VNb4Ga5 (No. 123) by ML-r2SCAN → largest intraband plasma frequency 5.07 eV